Compound & Symmetry & Functional & Predicted E_g [eV] \\
\hline
ZnNb2C & P6_3/mmc, #194 & ML-HSE06 & 0.0 \\